Compound & Symmetry & Functional & Vacuum work function [eV] \\
\hline
Zr2Nb4V3B6(110) & P213, cubic & ML-r2SCAN meta-GGA & 3.76 \\